{"compound": "Ge3N4 (110)", "space_group": "Pnma, orthorhombic", "method": "ML-r²SCAN", "specific surface energy [J/m^2]": 1.48}